In place of calculations or measurements, all entries below give a machine-learned model's estimate of what the named method would yield. Some random noise has been added.

The binding energy (energy released when two neutral defects form a neutral pair) obtained with estimated HSE06 for O at an interstitial site directly beside one Ag atom in place of a host Sn atom in litharge-type SnO is 0.1 eV.
The estimated HSE06 data give the binding energy (separated minus paired, all defects neutral) for a single Li atom replacing Ge immediately neighbouring vanadium at a site normally held by Si in SiGe, ordered as zinc blende (the real alloy is random) as 2.9 eV.
Using estimated r2SCAN, we find that the interfacial dopant segregation energy for C on the Si sublattice at an interface site in the Mo/SiGe(110) stack (remark: an idealized interface) is about -1.23 eV.
According to estimated r2SCAN, the segregation energy (dopant energy at the best interface site minus that inside the semiconductor) for substitutional Sn sitting between the Mo film and the SiGe(001) surface (remark: an idealized interface) equals about -0.5 eV.
[estimated HSE06] The binding energy (neutral pair relative to its separate neutral parts, positive if bound) for a single Mo interstitial and the Fe interstitial on neighbouring sites in litharge-type SnO is 0.77 eV.
When a single Sc interstitial in the first coordination shell of Sb on the O sublattice in rhombohedral LaAlO3 is treated with estimated HSE06, the pair binding energy (energy of the isolated neutral defects minus that of the neutral pair) is about 4.73 eV.
Density functional theory with estimated HSE06 puts the neutral binding energy (referenced to the two isolated neutral defects, positive if pairing is favoured) for substitutional Ca on the Si site and the B-on-Si substitution side by side in Si at 0.9 eV.
The estimated r2SCAN functional places the relaxed film-substrate work of separation for Ru(0001)/lithium niobate-type LiTaO3(10-10) with 7.1 S atoms per square nanometre between film and substrate (remark: not checked against measurements) at 0.1 J/m².
Within estimated r2SCAN, the best-site segregation energy for Co at an interstitial site at the Si(001) face beneath a layer of amorphous Al2Hf2O7 (remark: an idealized interface; a learned potential made the glass) comes to -0.1 eV.
